Learned estimates of DFT results for known or invented materials (not first-principles results)

crystal & functional & remark & electron barrier from the first layer into the second [eV] \\
\hline
β-AlGaO$_3$–β-Al$_{0.25}$In$_{0.25}$Ga$_{1.5}$O$_3$ heterointerface, pseudomorphic on β-Al$_{0.75}$In$_{0.5}$Ga$_{0.75}$O$_3$(010) & an ML model of a dielectric-dependent hybrid+SOC & this method failed a lab check & -1.00 \\